Surrogate-model predictions

estimated r2SCAN+rVV10 gives a cubic Rh(100)/cubic AlSb(100) stack (remark: this method failed a lab check: work of separation) a work of separation of 3.74 J/m².

estimated r2SCAN+rVV10 predicts that a cubic YPt₂(111)/tetragonal Ti₄O₅(001) stack has a work of separation of 2.64 J/m².

estimated r2SCAN+rVV10 predicts that a cubic LaSb(100)/trigonal PtSe₂(0001) stack has a work of separation of 0.68 J/m².

estimated r2SCAN+rVV10 gives P63/mcm Y5Ge3(10-10) on P4/mbm Hf3Si2(110) a work of separation of 3.16 J/m².

estimated r2SCAN+rVV10 predicts that a rhombohedral NaBiO₃(0001)/hexagonal AgCoO₂(0001) stack has a work of separation of 1.6 J/m².

estimated r2SCAN+rVV10 gives a rhombohedral CdCN₂(011̄2)/orthorhombic LiB₃O₅(100) stack a work of separation of 0.83 J/m².

estimated r2SCAN+rVV10 predicts that a trigonal Ti₆O(0001)/cubic Mo(111) stack has a work of separation of 4.82 J/m².

estimated r2SCAN+rVV10 predicts that a rhombohedral RbLaS₂(0001)/hexagonal SrAgP(0001) stack has a work of separation of 1.3 J/m².

estimated r2SCAN+rVV10 gives a trigonal Ti₆O(0001)/hexagonal NiSb(0001) stack a work of separation of 4.34 J/m².

estimated r2SCAN+rVV10 gives a cubic TiC(100)/rhombohedral BiI₃(0001) stack (remark: this method failed a lab check: work of separation) a work of separation of 0.36 J/m².

estimated r2SCAN+rVV10 gives the Ni(111)–N-terminated Ti₃AlN(111) interface (remark: this method has passed no lab check, and failed one on pairs that react) a work of separation of 3.83 J/m².

estimated r2SCAN+rVV10 predicts that R-3m B(10-11) on Pnma BiF3(100) has a work of separation of 2.93 J/m².

estimated r2SCAN+rVV10 gives Fm-3m La(111) on P63mc BeO(11-20) (remark: this method failed a lab check: work of separation) a work of separation of 0.99 J/m².

estimated r2SCAN+rVV10 predicts that the Ce(111)–NaTaO₃(001) interface (remark: this method failed a lab check: a work of adhesion's change between two substrates) has a work of separation of 1.82 J/m².

estimated r2SCAN+rVV10 gives P-6m2 MoC(10-10) on I4/mmm Pa(101) a work of separation of 5.49 J/m².

estimated r2SCAN+rVV10 gives P4/mmm TiAl(001) on Fm-3m Rh2P(100) a work of separation of 6.78 J/m².

estimated r2SCAN+rVV10 predicts that a cubic Na(111)/hexagonal NiAs(101̄0) stack has a work of separation of 1.54 J/m².

estimated r2SCAN+rVV10 predicts that a hexagonal AlB₂(0001)/tetragonal K₂PtCl₄(001) stack (remark: this method failed a lab check: work of separation) has a work of separation of 0.22 J/m².

estimated r2SCAN+rVV10 gives a tetragonal Sn(110)/trigonal CaMg₂Sb₂(0001) stack (remark: this method failed a lab check: work of separation) a work of separation of 0.7 J/m².

estimated r2SCAN+rVV10 predicts that an orthorhombic HfGe₂(021)/cubic TaIr₃(110) stack has a work of separation of 4.09 J/m².

estimated r2SCAN+rVV10 predicts that I4/mcm Mo5Si3(110) on P6/mmm NbAu2(10-10) has a work of separation of 4.42 J/m².

estimated r2SCAN+rVV10 gives K(110) on Y-ended YB2(11−21) (aluminium diboride structure) (remark: this method has passed no lab check, and failed one on pairs that react) a work of separation of 0.58 J/m².

estimated r2SCAN+rVV10 gives an orthorhombic NiB(111)/tetragonal InBi(001) stack a work of separation of 0.78 J/m².

estimated r2SCAN+rVV10 gives C2/m Nb2Se(001) on Ia-3 Sc2O3(110) (remark: this method failed a lab check: work of separation) a work of separation of 1.25 J/m².

estimated r2SCAN+rVV10 predicts that a rhombohedral LaCuO₃(101̄4)/tetragonal ZnGeP₂(110) stack (remark: this method failed a lab check: work of separation) has a work of separation of 2.65 J/m².

estimated r2SCAN+rVV10 predicts that a cubic SrPd₂(111)/cubic Pd(111) stack has a work of separation of 2.66 J/m².

estimated r2SCAN+rVV10 gives an orthorhombic Ag₃Sn(100)/cubic GaAs(110) stack (remark: this method failed a lab check: work of separation) a work of separation of 0.9 J/m².

estimated r2SCAN+rVV10 gives Fddd Ag2SeO4(001) on P63mc InN(10-10) a work of separation of 1.22 J/m².

estimated r2SCAN+rVV10 predicts that a cubic Li(110)/cubic Pd₃Sn(111) stack has a work of separation of 2.22 J/m².

estimated r2SCAN+rVV10 predicts that a rhombohedral PtTe(0001)/orthorhombic SrGa₂Te₄(010) stack (remark: this method failed a lab check: work of separation) has a work of separation of 0.42 J/m².

estimated r2SCAN+rVV10 gives a TiSi₂(010) [Fddd]/tetragonal NbAs(001) stack a work of separation of 3.89 J/m².

estimated r2SCAN+rVV10 gives a W(110) [Im3̄m]/cubic Rb₂O(110) stack (remark: this method failed a lab check: work of separation) a work of separation of 1.25 J/m².